Estimated by a model fitted to DFT

{"formula": "Pt(001) on ZrC(001) (rock salt structure)", "xc": "ML-r2SCAN+rVV10", "remark": "this method has passed no lab check, and failed one on pairs that react", "work of separation (WoS) [J/m^2]": 3.91}
{"formula": "Pnma Cr3C2(001) on P212121 BaGeO3(001)", "xc": "ML-r2SCAN+rVV10", "remark": "this method failed a lab check: work of separation", "work of interfacial separation [J/m^2]": 1.26}
{"formula": "hexagonal Pm(0001)/rhombohedral B6As(0001)", "xc": "ML-r2SCAN+rVV10", "remark": "this method failed a lab check: work of separation", "work of interfacial separation [J/m^2]": 3.4}
{"formula": "ζ-Fe2N-type W2C(101)/face-centered cubic Pb(111)", "xc": "ML-r2SCAN+rVV10", "work of interfacial separation [J/m^2]": 2.6}